Machine-learning estimates, not calculations

At the ML-r²SCAN+rVV10 level, hexagonal MoTe2(0001) covered by rock-salt ThGe(100) (remark: this method failed a lab check: work of separation) shows an ideal work of separation of 0.67 J m⁻².